Estimates from a network trained on simulations for known or invented materials:

Ni₆La₂B in R3̄m, #166
functional: ML-r2SCAN
ΔH_f: -0.3 eV atom⁻¹

NaErS₂ (0001)/barium telluride (100), lattice match 2
functional: ML-r2SCAN+rVV10 with HSE06 band edges
remark: 4f levels left out
barrier height for holes going from NaErS₂ to BaTe: -0.5 eV